Estimates, from a fitted model

Each compound, then its ML-estimated band gap [electronvolts]
CsMg$_{0.19}$W$_{1.81}$O$_6$: 3.42
SrZnTeO: 2.62
Na$_2$Ga$_2$GeSe$_6$: 2.57
SmGaHg$_5$Se$_8$: 1.21
Na$_2$Ca$_{0.5}$Zn$_{0.5}$GeS$_4$: 3.21
YbCe$_{0.92}$Nd$_{0.08}$S$_3$: 1.37
AsSSmZn: 1.46
Be$_3$P$_2$: 1.56